# Predictions of a model fitted to DFT for materials that may not exist (not calculations)

Compound; Method; Remark; Valence-band offset (Sr0.5Pb0.5SnO3 minus CaZrO3) [eV]
Sr0.5Pb0.5SnO3/CaZrO3 heterojunction, strained to NaNbO3 (001); an ML model of a dielectric-dependent hybrid with spin–orbit coupling; this method failed a lab check; 1.01